Approximate values: calculated results with some random noise added.

Modelling the Si(001)–NiSi2 interface, with segregated Sb (remark: this method failed its lab check) with approximate r2SCAN with HSE06 band edges, one finds that the n-type Schottky barrier is about -0.20 eV.
The approximate hybrid DFT (HSE06) 3D migration barrier for H(i) migration in zinc-blende AlAs (No. 216, q = +1) is about 0.6 eV.
Based on approximate dielectric-dependent hybrid with spin–orbit coupling, the valence band offset (first layer relative to the second layer) for the β-Al0.5In0.25Ga1.25O3–β-(In0.125Ga0.875)2O3 heterointerface (substrate: β-Ga2O3(001)) (remark: this method failed a lab check: barrier for holes) is estimated at about 0.1 eV.
The approximate r2SCAN with HSE06 band edges result for the n-type Schottky barrier of the β-Ga2O3(010)–PtGe2 interface (remark: this method failed its lab check) is about 0.66 eV.
The approximate hybrid DFT (HSE06) prediction for the metastable E_CBM - E(2-/-) of an O self-interstitial adjacent to a Hf dopant on a La site in hexagonal La2O3 (No. 164) is 0.2 eV.
If approximate hybrid DFT (HSE06) is used for a missing Ga atom adjacent to a Mg dopant on a Ga site in wurtzite GaN (No. 186) (remark: Mg_Ga–v_Ga(+2) can rearrange into a lower defect; the host may rearrange around Mg_Ga–v_Ga(+2); Mg_Ga–v_Ga can rearrange into a lower defect), the resulting pair binding energy for Fermi energy at the valence band edge (positive = bound) is about 1.95 eV.
With approximate DFT (r2SCAN), the intergranular segregation free energy for a solid solution of lanthanum in titanium at a temperature of 900 K is about -0.13 eV.
If you need the dopant segregation energy referenced to the bulk for In for Ge in plane 1 (site 4, with 3 Ti and 3 Si as neighbours) at a contact of amorphous Ti0.50(Si,Ge)0.50 on Si0.5Ge0.5, wide sample 4, approximate HSE06 with spin–orbit coupling gives -0.91 eV.
Note on a missing O atom adjacent to a W dopant on a Hf site in ordered Hf0.5Zr0.5O2 (No. 7, ordered alloy structure): metastable E(-/0) - E_VBM with approximate DFT (r2SCAN) is about 3.72 eV.
For the segregation energy from bulk GaN of Be substituting for Al or Ga at the AlN/GaN(0001) interface (2.85 × 10¹⁴ atoms per square centimeter), approximate hybrid DFT (HSE06) yields about -0.05 eV.
Modelling Te in place of As at the interface of In0.5Al0.5As on In0.5Ga0.5As(001) (1.44×10¹⁴ per cm²) with approximate hybrid DFT (HSE06), one finds that the segregation energy from bulk In0.5Ga0.5As is 0.07 eV.
The approximate hybrid DFT (HSE06) value of the pair binding energy for neutral pair from neutral constituents (positive = bound) for Sn on In's site next to Zn on In's site in zinc-blende InP (F-43m) is 1.4 eV.
Within approximate DFT (r2SCAN), the barrier to migration along the (0 0 1) plane for diffusion of the N(S)-v(S) complex in bulk 2H-WS2 (No. 194, q = +1) comes to 3.48 eV.
